ML estimates for real and hypothetical materials (not simulated directly).

crystal & space group & case & theory & E_vac − E_VBM [eV] \\
\hline
orthorhombic K1 Li1 O1 & Pnma, No. 62 & (1 0 1) face, from the bulk band edges & ML-r2SCAN & 2.68 \\
tetragonal Ca4 Cu2 N4 Sr1 & P4/ncc, No. 130 & (0 0 1) face, from the bulk band edges & ML-HSE06 & 2.62 \\